ML estimates for possibly hypothetical materials:

According to ML-DFT (r2SCAN), ordered Sr0.5Ca0.5Pb3 in P4/mmm has a compression modulus of 41 GPa.
According to ML-hybrid DFT (HSE06), BaPt2P2 in P4/nmm has an estimated band-gap energy of 0.0 eV.
At the ML-DFT-PBEsol level, Dy2Hg3Si3 in Pmmm shows a ρ(300 K) of 25 μΩ-cm.
According to ML-hybrid DFT (HSE06), Zn(Cd) in wurtz-stannite AgCd2GaS4 (remark: further charges may be stable) has an E(+1/0) - E_VBM of 0.0 eV.
At the ML-r²SCAN on a learned potential's paths level, H diffusion via vacancies in KCl·H2O in Cmcm (ion charge: 1, path: the easiest) shows a migration barrier Em of 0.3 eV.
According to ML-r²SCAN with HSE06 band edges, ZrGe2 on β-Ga2O3(001) (remark: this method failed a lab check) has an n-type Schottky barrier of 0.0 eV.
At the ML-DFT (r2SCAN) level, a (0001)-oriented Nb2GeC surface in P6_3/mmc shows a work function of 5.0 eV.
According to ML-DFT (r2SCAN), NaSrBiSe3 in Pmm2 (remark: without LO-TO splitting) has a top zone-centre optical mode of 184 cm^-1.
At the ML-DFT (r2SCAN) level, CuAl2SbO6 in Pna2_1 shows an isotopically pure average lattice thermal conductivity at room temperature (r2SCAN, BTE) of 3 W/mK.
According to ML-r²SCAN+U, a (100)-oriented BaMn2O2 surface in I4_1/amd has an ionisation energy of 2.8 eV.
According to ML-DFT (r2SCAN), TiPd4Au5 in P-1 has a ρ(300 K) of 19 μΩ-cm.
At the ML-DFT (r2SCAN) level, a (110)-oriented MgV2O6 surface in Pbcn (from the bulk band edges) shows an ionisation energy of 8.7 eV.
According to ML-DFT (r2SCAN), a (201)-oriented ErCuAg4 surface in Pbam has a work function of 4.0 eV.
According to ML-r²SCAN with HSE06 band edges, Fe(Hf) in ordered Hf0.25Zr0.75PbO4 in P2/c (remark: further charges may be stable) has an E(+1/0) - E_VBM of 1.1 eV.
At the ML-DFT (r2SCAN) level, Ag2Zr3 in P-3m1 shows an average linear thermal expansion coefficient at room temperature of 11 10⁻⁶/K.
According to ML-r²SCAN with HSE06 band edges, the VRh3–GaAs(110) interface (remark: this method failed a lab check) has an n-type Schottky barrier of 0.6 eV.
At the ML-r²SCAN+rVV10 with HSE06 band edges level, a film of I4/mmm Ba2SnO4(001) on P4/nmm BiOI(001) shows a ΔEv (Ba2SnO4 relative to BiOI) of 1.4 eV.
According to ML-hybrid DFT (HSE06), InOF in Fddd has a high-frequency dielectric constant of 3.3.
According to an ML model of a dielectric-dependent hybrid + SOC, the interface of CaSnO3 with BiGa0.5Lu0.5O3, pseudomorphic on BaSnO3(001) (remark: this method failed a lab check) has a ΔEc (BiGa0.5Lu0.5O3 relative to CaSnO3) of 0.7 eV.
According to ML-r²SCAN+rVV10 with HSE06 band edges, the BaWO4(001)–NiAl(110) interface has an n-type Schottky barrier of 1.8 eV.
At the ML-DFT (r2SCAN) level, the TiSi–Ga2AsSb(001) interface shows an interfacial energy γ of 0.9 J m-2.
According to ML-r²SCAN with HSE06's shift, Hf0.68Si0.22Y0.1O1.95 glass (remark: a learned potential made the glass; this method failed a lab check) has an estimated Tauc optical gap of 5.7 eV.
At the ML-r²SCAN+rVV10 level, Cs2SnCu2Cl6 in C2/m shows an effective mass of electrons of 0.6 m_e.
According to ML-DFT (r2SCAN), Zr5TaAuC3 in P-62m has a plasma frequency ωp of 3.0 eV.